Sn3In2Ge4O16 (P6_3cm, hexagonal), Sn-site Sb; ML-HSE (remark: further charges may be stable); ε(+1/0) − E_v 2.24 eV
AgRb2AsCl6 (Fm-3m, cubic), vacant Cl site; ML-HSE (remark: further charges may be stable); ε(+1/0) − E_v 1.22 eV